Neural-network predictions for known or invented materials.

When Zr12Mg5Ga [Immm] is calculated with ML-r2SCAN meta-GGA, the ħω_p is 2.1 eV. We ran ML-r2SCAN+rVV10 on Ca4NaTe5 [I4/m] and found that its ħω_p is 1.9 eV. When Li16Cu9Pd8Rh3 [C222] is calculated with ML-r2SCAN meta-GGA, the ħω_p is 3.8 eV. When CuTe (copper(II) telluride) [P6$_{3}$/mmc, #194] is calculated with ML-r2SCAN meta-GGA, the ħω_p is 5.0 eV.